Task: estimate the ML-r²SCAN+D3 result for GeSiSeS glass (atomic ratio Ge:Si:Se:S = 8:26:19:47) (remark: a learned potential made the glass).
Answer: estimated band gap (tail states excluded) 2.5 eV

Task: estimate the ML-HSE06 result for AsSbSe glass (atomic ratio As:Sb:Se = 50:17:33) (remark: a learned potential made the glass).
Answer: estimated band gap (tail states excluded) 1.7 eV

Task: estimate the ML-r²SCAN result for Si–Mg–Sr–O–N glass (21.9 at.% Si, 11.8 at.% Mg, 10.1 at.% Sr, 37.1 at.% O and 19.1 at.% N) (remark: a learned potential made the glass).
Answer: estimated gap with tail states 3.1 eV

Task: estimate the ML-HSE06 result for SiSbTeS glass (atomic ratio Si:Sb:Te:S = 45:25:6:24) (remark: a learned potential made the glass).
Answer: estimated band gap (tail states excluded) 1.7 eV

Q: What does ML-HSE06 give for Si–Y–Ta–O–N glass (16.1 at.% Si, 15.4 at.% Y, 6 at.% Ta, 46.9 at.% O and 15.6 at.% N) (remark: a learned potential made the glass)?
A: The estimated gap with tail states is 4.1 eV.

Task: estimate the ML-HSE06 result for SiTe glass (atomic ratio Si:Te = 18:82) (remark: a learned potential made the glass).
Answer: estimated band gap (tail states excluded) 1.4 eV

Q: What does ML-HSE06 give for Si–Y–Ti–Al–O–N glass (25.1 at.% Si, 7.3 at.% Y, 3.9 at.% Ti, 2.3 at.% Al, 39.3 at.% O and 22.1 at.% N) (remark: a learned potential made the glass)?
A: The estimated gap with tail states is 3.4 eV.

Q: What does ML-HSE06 give for GaGeAsS glass (atomic ratio Ga:Ge:As:S = 18:7:14:61) (remark: a learned potential made the glass)?
A: The estimated band gap (tail states excluded) is 2.6 eV.

Q: What does ML-r²SCAN give for Mg₂₀.₆Al₁₅.₈Si₆.₄O₅₇.₂ glass (remark: a learned potential made the glass)?
A: The estimated gap with tail states is 3.9 eV.

Q: What does ML-HSE06 give for GaSiSeS glass (atomic ratio Ga:Si:Se:S = 19:36:28:17) (remark: a learned potential made the glass)?
A: The estimated band gap (tail states excluded) is 2.3 eV.

Task: estimate the ML-HSE06 result for amorphous Y65Sb30Ta5 oxide (remark: a learned potential made the glass).
Answer: estimated gap with tail states 4.4 eV

Task: estimate the ML-HSE06 result for GaSiTeSe glass (atomic ratio Ga:Si:Te:Se = 22:13:17:48) (remark: a learned potential made the glass).
Answer: estimated band gap (tail states excluded) 2.2 eV

Q: What does ML-HSE06 give for GeSbSeS glass (atomic ratio Ge:Sb:Se:S = 18:4:22:56) (remark: a learned potential made the glass)?
A: The estimated band gap (tail states excluded) is 2.7 eV.

Q: What does ML-HSE06 give for GeSiTeS glass (atomic ratio Ge:Si:Te:S = 41:21:10:28) (remark: a learned potential made the glass)?
A: The estimated band gap (tail states excluded) is 1.7 eV.

Q: What does ML-HSE06 give for Si₁₃.₄La₁₂.₃Al₁₁.₆O₆₂.₇ glass (remark: a learned potential made the glass)?
A: The estimated gap with tail states is 5.6 eV.

Task: estimate the ML-r²SCAN result for Si–Mg–O–N glass (20.3 at.% Si, 20.3 at.% Mg, 56.4 at.% O and 3 at.% N) (remark: a learned potential made the glass).
Answer: estimated gap with tail states 3.8 eV

Q: What does ML-HSE06 give for amorphous As28Si15S57 (remark: a learned potential made the glass)?
A: The estimated band gap (tail states excluded) is 2.9 eV.

Task: estimate the ML-r²SCAN result for Y₂₀.₇Al₉.₆Si₈.₁O₆₁.₆ glass (remark: a learned potential made the glass).
Answer: estimated gap with tail states 4.4 eV

Q: What does ML-HSE06 give for Si₁₄.₇Al₉.₃Ta₉.₃O₆₆.₇ glass (remark: a learned potential made the glass)?
A: The estimated gap with tail states is 4.9 eV.

Task: estimate the ML-r²SCAN+D3 result for amorphous As50Sb14S36 (remark: a learned potential made the glass).
Answer: estimated band gap (tail states excluded) 1.5 eV

Task: estimate the ML-HSE06 result for Si–La–Sr–O–N glass (24.3 at.% Si, 9.9 at.% La, 2.6 at.% Sr, 57.5 at.% O and 5.7 at.% N) (remark: a learned potential made the glass).
Answer: estimated gap with tail states 5.0 eV

Task: estimate the ML-HSE06 result for GeAs glass (atomic ratio Ge:As = 38:62) (remark: a learned potential made the glass).
Answer: estimated band gap (tail states excluded) 1.6 eV

Q: What does ML-HSE06 give for SiSeS glass (atomic ratio Si:Se:S = 23:16:61) (remark: a learned potential made the glass)?
A: The estimated band gap (tail states excluded) is 3.3 eV.

Q: What does ML-HSE06 give for amorphous Si58Ta38Mg4 oxide (remark: a learned potential made the glass)?
A: The estimated gap with tail states is 5.0 eV.